Estimates, from a fitted model

Table. ML-estimated bulk modulus [GPa].
Zn0.11Mg0.89O | 160
germanium monoxide | 39.6
Ge2INO2 | 36.1
Ti2.44Ni2Sn0.56 | 148
Er2Si4As6C | 68
Sr2NiO2Zn2Se2 | 65
Gd2SiS5 | 68
GeGd2Se5 | 58
ScP2Pt | 146
Sc0.5Hf0.9F3.1 | 79
HfYb2 | 31.0
Cr3Eu3Te9P2Se5 | 32.7
CeGeTe4 | 33.6
Al2CrS6 | 44.0
AgCoSe2 | 73
AlHf6SiC4 | 179